Q: What does ML-r2SCAN+rVV10 with HSE06 band edges give for tetragonal BaTiO3(110) with a cubic BaZrO3(110) overlayer?
A: The band offset VBM(BaZrO3) − VBM(BaTiO3) is -0.24 eV.

Q: What does ML-r2SCAN+rVV10 with HSE06 band edges give for cubic SnTe(100) with an orthorhombic ScAlN2(110) [wurtzite (10-10)] overlayer, coincidence cell 2?
A: The band offset VBM(ScAlN2) − VBM(SnTe) is -2.51 eV.

Task: estimate the ML-r2SCAN+rVV10 with HSE06 band edges result for Fm-3m GeTe(100) on Pm-3m BaSnO3(110).
Answer: band offset VBM(GeTe) − VBM(BaSnO3) 3.22 eV

Task: estimate the ML-r2SCAN+rVV10 with HSE06 band edges result for cubic ScF3(110) with a cubic C(100) overlayer, coincidence cell 3.
Answer: band offset VBM(C) − VBM(ScF3) 4.80 eV

Q: What does ML-r2SCAN+rVV10 with HSE06 band edges give for I4/mmm Ba4Sb2O(001) on P63mc GaN(0001)A?
A: The band offset VBM(Ba4Sb2O) − VBM(GaN) is 2.12 eV.

Task: estimate the ML-r2SCAN+rVV10 with HSE06 band edges result for Cmc21 Al4CO4(110) on R-3c GaF3(10-11).
Answer: band offset VBM(Al4CO4) − VBM(GaF3) 4.22 eV

Task: estimate the ML-r2SCAN+rVV10 with HSE06 band edges result for orthorhombic LaOS(110) with a tetragonal MgF2(101) overlayer.
Answer: band offset VBM(MgF2) − VBM(LaOS) -6.48 eV

Task: estimate the ML-r2SCAN+rVV10 with HSE06 band edges result for cubic SrTiO3(110) with a cubic RbCl(100) overlayer, coincidence cell 2.
Answer: band offset VBM(RbCl) − VBM(SrTiO3) -0.98 eV

Q: What does ML-r2SCAN+rVV10 with HSE06 band edges give for tetragonal Cu2WS4(001) with a tetragonal Zn3P2(001) overlayer?
A: The band offset VBM(Zn3P2) − VBM(Cu2WS4) is 1.86 eV.

Task: estimate the ML-r2SCAN+rVV10 with HSE06 band edges result for Cmc21 Ge2ON2(110) on Pnma SrCO3(100).
Answer: band offset VBM(Ge2ON2) − VBM(SrCO3) 0.43 eV

Task: estimate the ML-r2SCAN+rVV10 with HSE06 band edges result for cubic SrCl2(110) with an orthorhombic PbZrO3(100) overlayer.
Answer: band offset VBM(PbZrO3) − VBM(SrCl2) 1.85 eV

Task: estimate the ML-r2SCAN+rVV10 with HSE06 band edges result for Fm-3m RbF(100) on Fm-3m GeTe(110), fit 2.
Answer: band offset VBM(RbF) − VBM(GeTe) -3.17 eV

Q: What does ML-r2SCAN+rVV10 with HSE06 band edges give for C2/m As2Te3(001) on Fd-3m Ge(110)?
A: The band offset VBM(As2Te3) − VBM(Ge) is -0.37 eV.

Task: estimate the ML-r2SCAN+rVV10 with HSE06 band edges result for half-Heusler ThNiSn(110) with a cubic LiBr(100) overlayer, coincidence cell 3.
Answer: band offset VBM(LiBr) − VBM(ThNiSn) -3.77 eV

Q: What does ML-r2SCAN+rVV10 with HSE06 band edges give for P42/mnm MnF2(100) on I-43d Bi4Ge3O12(100)?
A: The band offset VBM(MnF2) − VBM(Bi4Ge3O12) is 0.72 eV.

Q: What does ML-r2SCAN+rVV10 with HSE06 band edges give for P4/nmm ThOSe(001) on I-42d AgInS2(101)?
A: The band offset VBM(ThOSe) − VBM(AgInS2) is -0.19 eV.

Q: What does ML-r2SCAN+rVV10 with HSE06 band edges give for cubic PbSe(111) with a cubic C(111) overlayer?
A: The band offset VBM(C) − VBM(PbSe) is -1.48 eV.

Task: estimate the ML-r2SCAN+rVV10 with HSE06 band edges result for orthorhombic SrSnO3(010) with a cubic KCl(100) overlayer.
Answer: band offset VBM(KCl) − VBM(SrSnO3) -0.80 eV

Q: What does ML-r2SCAN+rVV10 with HSE06 band edges give for Pnma SrSnO3(010) on Cmc21 BaZnF4(010)?
A: The band offset VBM(SrSnO3) − VBM(BaZnF4) is 2.19 eV.

Q: What does ML-r2SCAN+rVV10 with HSE06 band edges give for trigonal La2O3(0001) with a rock-salt LiI(100) overlayer?
A: The band offset VBM(LiI) − VBM(La2O3) is 0.77 eV.

Q: What does ML-r2SCAN+rVV10 with HSE06 band edges give for tetragonal AgAlSe2(101) with a tetragonal MnF2(100) overlayer?
A: The band offset VBM(MnF2) − VBM(AgAlSe2) is -1.57 eV.

Task: estimate the ML-r2SCAN+rVV10 with HSE06 band edges result for hexagonal MoSe2(0001) with a cubic ZnS(110) overlayer.
Answer: band offset VBM(ZnS) − VBM(MoSe2) -1.38 eV

Q: What does ML-r2SCAN+rVV10 with HSE06 band edges give for cubic SrO(100) with an orthorhombic BaZnF4(010) overlayer, coincidence cell 2?
A: The band offset VBM(BaZnF4) − VBM(SrO) is -3.79 eV.

Q: What does ML-r2SCAN+rVV10 with HSE06 band edges give for P4/nmm SnO(001) on R-3m B(01-12)?
A: The band offset VBM(SnO) − VBM(B) is 0.23 eV.